A fitted model's guesses for possibly hypothetical materials (not calculations)

ML-r²SCAN+U run on TiPtO4 [Cmmm] finished: elastic constant (C44) = 87.2 GPa